Calculated results with some random noise added

With approximate HSE06, we obtain for the Sn$_{Si}$–Se$_{Si}$ complex in Si a binding energy of the complex ((Se$_{Si}$–Sn$_{Si}$)$^{0}$ from Se$_{Si}^{0}$ + Sn$_{Si}^{0}$, > 0 is attractive) of 0.43 eV.
With approximate HSE06, we obtain for the Al$_{Hf}$–Al$_{Hf}$ complex in ordered Hf$_{0.5}$Zr$_{0.5}$O$_{2}$ (Pc) (alloy with ordered site occupancy) (remark: the host may rearrange around Al_Hf–Al_Hf(0)) a (0/−2) thermodynamic transition level above the valence band edge of 1.45 eV.
Calculations on the C$_{Si}$–C$_{Si}$ complex in 3C-SiC (F$\bar{4}$3m) with approximate HSE06 yield a binding energy of the complex (neutral pair from neutral constituents, > 0 is attractive) of -0.1 eV.
Calculations on the Zr$_{Hf}$–La$_{Hf}$ complex in ferroelectric orthorhombic HfO$_{2}$ with approximate HSE06 (remark: the host may rearrange around La_Hf–Zr_Hf(+1); the host may rearrange around La_Hf–Zr_Hf(+2)) yield a (+2/+1) thermodynamic transition level above the valence band edge of 0.35 eV.
Calculations on the Li$_{i}$–Fe$_{Ga}$ complex in gallium nitride (GaN) with approximate HSE06 yield a binding energy of the complex ((Fe$_{Ga}$–Li$_{i}$)$^{+1}$ from Fe$_{Ga}^{0}$ + Li$_{i}^{+1}$, > 0 is attractive) of -0.37 eV.
Calculations on the Mg$_{Al}$–C$_{N}$ complex in aluminum nitride (AlN) with approximate HSE06 (remark: C_N–Mg_Al(+5) can rearrange into a lower defect; C_N–Mg_Al(+5) may not be converged; C_N–Mg_Al(+4) can rearrange into a lower defect; C_N–Mg_Al(+4) may not be converged) yield a (+5/+4) thermodynamic transition level above the valence band edge of -0.02 eV.
Calculations on Ta$_{i}$ migration in θ-Al$_{2}$O$_{3}$ (C2/m) (q = +5) with approximate r2SCAN (remark: r2SCAN's barrier changed by +0.77 eV from the smaller supercell to the larger, so it may not be converged in the cell's size; In r2SCAN a form with the displaced host atom further from the guest, or the host further rearranged, lies up to 0.3 eV below the lowest compact form; The r2SCAN search in 240 sites also met a path whose top is at only about 2.1 eV) yield a migration barrier E$_{m}$ in the [0 1 0] direction of 2.3 eV.
With approximate HSE06, we obtain for the point defect Si$_{Zr}$ in m-ZrO$_{2}$ a donor ionization energy (+1/0) of 4.4 eV.
Calculations on H$_{i}$ migration in α-quartz SiO$_{2}$ (P3$_{2}$21) (q = +1) with approximate HSE06 yield a migration barrier E$_{m}$ in the [0 0 1] direction of 0.79 eV.
With approximate HSE06, we obtain for P on Si's site next to a vacancy of Si in HfSiO4 (I41/amd) (remark: P_Si–v_Si can rearrange into a lower defect; v_Si can rearrange into a lower defect) a binding energy of the complex ((P$_{Si}$–V$_{Si}$)$^{0}$ from P$_{Si}^{+1}$ + V$_{Si}^{-1}$, > 0 is attractive) of 0.36 eV.
Calculations on F on O's site next to Si on La's site in hexagonal La2O3 (P-3m1) with approximate HSE06 yield a (+2/0) thermodynamic transition level above the valence band edge of 4.81 eV.
With approximate HSE06, we obtain for Mo migration by the interstitial mechanism in ZnS (F-43m) (zinc-blende, charge 0) (remark: At the highest saddle the closed shell isn't the lowest electronic state; If the spin changes on the way, to 4 unpaired electrons, the barrier in r2SCAN could be as low as 0.73 eV; If the spin changes on the way, to 4 unpaired electrons, the barrier in HSE06 could be as low as 0.77 eV; If the spin changes on the way, to 2 unpaired electrons, the barrier in r2SCAN in the smaller cell could be as low as 1.20 eV) a migration energy (E$_{m}$) for three-dimensional transport of 1.37 eV.